# Learned estimates of DFT results for possibly hypothetical materials (not simulated directly)

Q: What does ML-r²SCAN with HSE06's shift give for amorphous Si28.2Al9.8Ca2.9O29.6N29.6 (remark: a learned potential made the glass; this method failed a lab check)?
A: The estimated Tauc bandgap Eg is 5.15 eV.

Q: What does ML-r²SCAN with HSE06's shift give for amorphous Si-Zr-Ta-O (cation ratio Si:Zr:Ta = 55:33:12) (remark: a learned potential made the glass; this method failed a lab check)?
A: The estimated Tauc bandgap Eg is 5.44 eV.

Task: estimate the ML-r²SCAN with HSE06's shift result for amorphous Hf-Al-Zr-O (cation ratio Hf:Al:Zr = 64:31:5) (remark: a learned potential made the glass; this method failed a lab check).
Answer: estimated Tauc bandgap Eg 5.55 eV

Task: estimate the ML-r²SCAN with HSE06's shift result for amorphous Si29.5Mg12O33.3N25.1 (remark: a learned potential made the glass; this method failed a lab check).
Answer: estimated Tauc bandgap Eg 5.17 eV

Task: estimate the ML-r²SCAN with HSE06's shift result for amorphous Hf-Y-Zr-O (cation ratio Hf:Y:Zr = 38:32:30) (remark: a learned potential made the glass; this method failed a lab check).
Answer: estimated Tauc bandgap Eg 5.30 eV

Q: What does ML-r²SCAN with HSE06's shift give for amorphous Ti-P-La-O (cation ratio Ti:P:La = 49:28:23) (remark: a learned potential made the glass; this method failed a lab check)?
A: The estimated Tauc bandgap Eg is 4.31 eV.

Q: What does ML-r²SCAN with HSE06's shift give for amorphous Nb-Hf-Al-W-O (cation ratio Nb:Hf:Al:W = 47:19:18:16) (remark: a learned potential made the glass; this method failed a lab check)?
A: The estimated Tauc bandgap Eg is 4.18 eV.

Task: estimate the ML-r²SCAN with HSE06's shift result for amorphous (Hf0.7Ge0.21Zr0.09)O2 (remark: a learned potential made the glass; this method failed a lab check).
Answer: estimated Tauc bandgap Eg 5.30 eV

Q: What does ML-r²SCAN with HSE06's shift give for amorphous Si21.82Hf13.25B3.12Al0.78O31.13N29.91 (remark: a learned potential made the glass; this method failed a lab check)?
A: The estimated Tauc bandgap Eg is 4.05 eV.

Q: What does ML-r²SCAN with HSE06's shift give for amorphous Y23Hf18.1O35.3N23.6 (remark: a learned potential made the glass; this method failed a lab check)?
A: The estimated Tauc bandgap Eg is 3.39 eV.

Task: estimate the ML-r²SCAN with HSE06's shift result for amorphous aluminum-germanium-tellurium (5 at.% Al, 5 at.% Ge and 90 at.% Te) (remark: a learned potential made the glass; this method failed a lab check).
Answer: estimated Tauc bandgap Eg 0.56 eV

Task: estimate the ML-r²SCAN with HSE06's shift result for amorphous Si-Al-B-P-O (cation ratio Si:Al:B:P = 49:22:22:7) (remark: a learned potential made the glass; this method failed a lab check).
Answer: estimated Tauc bandgap Eg 7.28 eV

Q: What does ML-r²SCAN with HSE06's shift give for amorphous germanium-silicon-tellurium (21 at.% Ge, 14 at.% Si and 65 at.% Te) (remark: a learned potential made the glass; this method failed a lab check)?
A: The estimated Tauc bandgap Eg is 0.69 eV.

Q: What does ML-r²SCAN with HSE06's shift give for amorphous Cu72Al28 oxynitride with 16% N (remark: a learned potential made the glass; this method failed a lab check)?
A: The estimated Tauc bandgap Eg is 3.19 eV.

Task: estimate the ML-r²SCAN with HSE06's shift result for amorphous Si21Al12.9Ta6.5O23.9N35.8 (remark: a learned potential made the glass; this method failed a lab check).
Answer: estimated Tauc bandgap Eg 3.81 eV

Q: What does ML-r²SCAN with HSE06's shift give for amorphous Ge46Si24Te20Se10 (remark: a learned potential made the glass; this method failed a lab check)?
A: The estimated Tauc bandgap Eg is 0.63 eV.

Task: estimate the ML-r²SCAN with HSE06's shift result for amorphous Sb7Bi6Te77Se10 (remark: a learned potential made the glass; this method failed a lab check).
Answer: estimated Tauc bandgap Eg 0.55 eV

Task: estimate the ML-r²SCAN with HSE06's shift result for amorphous Ta-doped La2O3 (19 cation % Ta) (remark: a learned potential made the glass; this method failed a lab check).
Answer: estimated Tauc bandgap Eg 5.03 eV

Task: estimate the ML-r²SCAN with HSE06's shift result for amorphous gallium-germanium-selenium (32 at.% Ga, 26 at.% Ge and 42 at.% Se) (remark: a learned potential made the glass; this method failed a lab check).
Answer: estimated Tauc bandgap Eg 1.00 eV

Task: estimate the ML-r²SCAN with HSE06's shift result for amorphous Si64Ir36 oxynitride with 43% N (remark: a learned potential made the glass; this method failed a lab check).
Answer: estimated Tauc bandgap Eg 3.59 eV

Task: estimate the ML-r²SCAN with HSE06's shift result for amorphous tin-silicon-tellurium (15 at.% Sn, 41 at.% Si and 44 at.% Te) (remark: a learned potential made the glass; this method failed a lab check).
Answer: estimated Tauc bandgap Eg 0.77 eV

Q: What does ML-r²SCAN with HSE06's shift give for amorphous Sn77Sc23 oxide (remark: a learned potential made the glass; this method failed a lab check)?
A: The estimated Tauc bandgap Eg is 2.82 eV.

Q: What does ML-r²SCAN with HSE06's shift give for amorphous Mo65Ba35 oxynitride with 59% N (remark: a learned potential made the glass; this method failed a lab check)?
A: The estimated Tauc bandgap Eg is 3.09 eV.

Task: estimate the ML-r²SCAN with HSE06's shift result for amorphous Si57La43 oxynitride with 29% N (remark: a learned potential made the glass; this method failed a lab check).
Answer: estimated Tauc bandgap Eg 4.52 eV